Estimates, from a fitted model

Columns: ML-estimated refractive index; ML-estimated Debye temperature [K]; ML-estimated high-frequency dielectric constant; ML-estimated band gap energy [electron volts]
cadmium zinc telluride Cd0.64Zn0.36Te 2.75 180 7.2 1.78
MnH4NO4 1.60 330 2.64 3.65
zinc metagermanate (ZnGeO3) 1.97 490 3.76 4.75
Tl2Ca2Se3O12 1.76 260 3.18 4.19
Hf2P2O9 1.76 500 3.08 7.16
HgTe0.97Se0.03I 3.21 110 8.4 1.78
K6S2ClO8F 1.47 290 2.17 6.79
Sr3Fe2Ge3O12 1.89 480 3.54 2.55
sodium magnesium chromium oxide Na2Mg2Cr3O12 1.90 440 3.54 2.41
Mn2Re4W3O22 2.07 330 5.00 1.98
germanium carbide (GeC) 2.77 740 7.3 2.58
rubidium cadmium iodide RbCdI3 2.00 110 4.01 3.06
K0.95Rb0.05F (Fm-3m) 1.36 320 1.84 10.35
KZn2ClF4 1.50 300 2.23 6.22
TlSnF3 1.89 150 3.56 3.81
NaMgNb3In2O12 2.06 460 4.02 3.85
As3O4F 1.84 240 3.47 4.16
strontium calcium silicide SrCa3Si2 3.70 330 12.5 1.30
Sm3TaO7 2.09 420 4.35 4.34
Y3TaCu3SO12 1.97 410 3.84 2.35
CaMo(AsO4)2 1.90 360 3.70 3.22
KBC2N2 1.58 280 2.56 4.67
KHf2N3 2.53 380 5.9 2.43
Pr0.98Sb0.81Te1.01O0.2 3.92 220 16.3 0.45
MgP4O6I10 2.07 140 3.95 3.03
LiBiReWO8 2.33 310 5.6 2.43
Na2Mg2(SO4)3 (P213, cubic) 1.54 520 2.40 7.79
CoZrGe3O9 1.87 480 3.43 3.55
AgBrHgSe 2.46 110 5.6 2.04
Ca2NiV2(H2O5)2 1.89 470 3.61 2.54
SrSc2(GeO4)2 1.83 450 3.35 5.10
SiNiO3 1.80 660 3.13 4.65